According to ML-r2SCAN+rVV10 with HSE06 band edges, NiAl(110) on a Si₂N₂O(010) (sinoite structure) substrate has a φBn of 4.09 eV. At the ML-DFT (r2SCAN) level, TaZrLiGe₂O₉ in R3m shows a predicted electronic band gap of 3.74 eV. At the ML-r2SCAN+rVV10 level, a (011̄5)-oriented TbKS₂ surface in R3̄m (from the bulk band edges) (remark: 4f levels left out) shows an ionization potential (IP) of 5.04 eV. According to ML-HSE06 with spin–orbit coupling, Si0.625Ge0.3125Sn0.0625/AlAs on AlSb(001) (remark: this method failed a lab check) has a valence band lineup (first layer measured from the second layer) of 0.66 eV.